Output of a DFT surrogate for known or invented materials:

With ML-HSE06 hybrid DFT, we obtain for HgCs$_{3}$Cl$_{5}$ [I4/mcm] an estimated E$_{g}$ of 4.02 eV. With ML-r2SCAN with HSE06 band edges, we obtain for the Ta$_{\mathrm{Hf}}$ defect in HfO$_{2}$ [Pca2$_{1}$] (remark: further charges may be stable) an ε(-1/0) − E$_{v}$ of 5.06 eV. With ML-r2SCAN+rVV10, we obtain for an Au(111) coating on Ca-terminated CaSnO$_{3}$(010) (remark: this method failed a lab check) a reversible work per unit area to separate the interface into two free surfaces of 0.81 J/m2. With ML-r2SCAN+rVV10, we obtain for Ir(110)/1L-HfS$_{2}$ an energy per unit area to separate the interface into unrelaxed slabs of 2.07 J/m2. With ML-r2SCAN+D3, we obtain for As$_{17}$Sb$_{11}$Se$_{72}$ glass (at.%) (remark: a learned potential made the glass) an energy of formation per atom of -0.02 eV per atom. Calculations on crystalline Pt3Hf on amorphous Al2O3 with ML-r2SCAN meta-GGA (remark: a learned potential made the glass) yield a work per unit area to separate the interface without relaxation of 2.54 J/m2. Calculations on Tm$_{5}$As$_{4}$Te [I4/m] with ML-PBEsol with spin–orbit coupling yield a resistivity ρ at 300 K of 18.3 uOhm cm. Calculations on RuMgSc$_{4}$ [P4/mmm] with ML-r2SCAN meta-GGA yield an intraband plasma frequency of 2.56 eV. With ML-r2SCAN meta-GGA, we obtain for Al$_{2}$CaGeO$_{6}$ [P-1] (remark: without LO-TO splitting) an ω$_{max}$(Γ) of 867 1/cm. Calculations on a (201)-oriented surface of TaTiC [Pnma] with ML-r2SCAN meta-GGA yield an E$_{surf}$ of 2.64 J/m2. Calculations on the (010) surface of Sr3Ta2O8 [C2/c] (from the bulk band edges) with ML-r2SCAN meta-GGA yield an ionisation energy of 4.88 eV. With ML-HSE06 with spin–orbit coupling, we obtain for the interface of In$_{0.1875}$Al$_{0.125}$Ga$_{0.6875}$N with Al$_{0.75}$In$_{0.25}$N, pseudomorphic on Al$_{0.75}$Ga$_{0.25}$N(10−10) (remark: this method failed a lab check) a conduction band offset of In$_{0.25}$Al$_{0.75}$N with respect to In$_{0.1875}$Al$_{0.125}$Ga$_{0.6875}$N of 0.36 eV. With ML-r2SCAN meta-GGA, we obtain for Sr2Zn6InGa15Ag13 [R3m] a formation energy per atom of -0.09 eV per atom. With ML-r2SCAN meta-GGA, we obtain for Au$_{3}$Pd$_{8}$Sn$_{3}$Mg$_{2}$ [P4mm] an elastic shear modulus of 32.2 GPa. Calculations on the interface of SrSnO$_{3}$ with SrHf$_{0.25}$Zr$_{0.75}$O$_{3}$, pseudomorphic on Sr$_{0.5}$Ca$_{0.5}$ZrO$_{3}$(001) with an ML model of a dielectric-dependent hybrid with spin–orbit coupling (remark: this method failed a lab check) yield a conduction band offset of SrZr$_{0.75}$Hf$_{0.25}$O$_{3}$ with respect to SrSnO$_{3}$ of 1.92 eV. Calculations on Si$_{0.31}$Al$_{0.26}$Mg$_{0.24}$Ti$_{0.19}$O$_{0.81}$N$_{0.54}$ glass with an ML model of a learned potential yield a dens. of 3.09 g cm⁻³. With ML-HSE06 hybrid DFT, we obtain for a (110)-oriented surface of VCrMgS$_{4}$ [Imma] (from the bulk band edges) an ionisation energy of 6.10 eV. Calculations on TcBaAs [P6$_{3}$/mmc] with ML-r2SCAN+rVV10 yield an elastic shear modulus of 29.9 GPa. Calculations on migration of the nitrogen vacancy in WCo$_{3}$Mg$_{3}$N$_{4}$ [P6$_{3}$/mmc] (path: the easiest) with ML-r2SCAN on a learned potential's paths yield an E$_{mig}$ of 2.21 eV. With ML-r2SCAN+rVV10, we obtain for Ca$_{5}$AsS$_{4}$ [I4/m] (remark: without LO-TO splitting) an ω$_{max}$(Γ) of 284 1/cm. With ML-r2SCAN+rVV10 with HSE06 band edges, we obtain for NdRhO$_{3}$(100)/CaBr$_{2}$(010) (remark: 4f levels left out) a valence band offset of NdRhO$_{3}$ with respect to CaBr$_{2}$ of 1.18 eV. With ML-r2SCAN+rVV10 with HSE06 band edges, we obtain for Au(110)/1L-GeS (remark: this method failed a lab check) a Schottky barrier Φ$_{n}$ of 1.02 eV. With ML-r2SCAN+rVV10, we obtain for a (310)-oriented surface of MgPtLa [F-43m] an E$_{surf}$ of 1.03 J/m2. With ML-r2SCAN with HSE06 band edges, we obtain for the Cl$_{\mathrm{S}}$ defect in SrS$_{3}$ [P-42$_{1}$m] (remark: further charges may be stable) an ε(-1/0) − E$_{v}$ of 1.23 eV.